Output of a DFT surrogate for real and hypothetical materials (not simulated directly).

ML-r²SCAN gives Sc3Si5 on AlGaAs2(001) an interface energy of 0.18 J/m^2.
ML-r²SCAN predicts that La3In/ZnO(0001) has an interface energy of -6.21 J/m^2.
ML-r²SCAN gives SnP3 on Si(001), with segregated N an interface energy of 0.38 J/m^2.
ML-r²SCAN gives La5Ga3/Ge(001) an interface energy of -1.38 J/m^2.
ML-r²SCAN predicts that FeGe/InAs(110) has an interface energy of 1.44 J/m^2.
ML-r²SCAN predicts that MoNi3/diamond(111) has an interface energy of 3.40 J/m^2.
ML-r²SCAN gives ScGe/BP(001) an interface energy of 0.64 J/m^2.
ML-r²SCAN gives NbH2/In2AsP(110) an interface energy of 0.99 J/m^2.
ML-r²SCAN gives Zr2Ag/InGaP2(001) an interface energy of -1.50 J/m^2.
ML-r²SCAN gives Y5Sn3/F-terminated diamond(001) an interface energy of -2.97 J/m^2.
ML-r²SCAN gives CrP2/6H-SiC(000-1) an interface energy of 1.77 J/m^2.
ML-r²SCAN gives ScRh3/InGaP2(110) an interface energy of -0.65 J/m^2.
ML-r²SCAN gives LaB6 on Si(001), with segregated Mg an interface energy of 1.44 J/m^2.
ML-r²SCAN predicts that Ti5Sn3/GaAs(001) has an interface energy of -0.08 J/m^2.
ML-r²SCAN predicts that Fe on F-terminated diamond(001) has an interface energy of 0.27 J/m^2.
ML-r²SCAN gives Pt7Cu/Cd2SeTe(001) an interface energy of 0.65 J/m^2.
ML-r²SCAN gives Ti3Cu4/O-terminated diamond(001) an interface energy of -5.48 J/m^2.
ML-r²SCAN predicts that LaZn/AlN(000-1) has an interface energy of 1.32 J/m^2.
ML-r²SCAN gives TiB on F-terminated diamond(001) an interface energy of -1.67 J/m^2.
ML-r²SCAN gives Y5Si3 on ZnS(001) an interface energy of -1.49 J/m^2.
ML-r²SCAN predicts that CaAu5 on F-terminated diamond(001) has an interface energy of -3.59 J/m^2.
ML-r²SCAN gives PdCu3/CdS(10-10) an interface energy of 0.89 J/m^2.
ML-r²SCAN gives TiZn2 on InGaAs2(110) an interface energy of 0.58 J/m^2.
ML-r²SCAN predicts that BaSi6 on ZnS(001) has an interface energy of -0.97 J/m^2.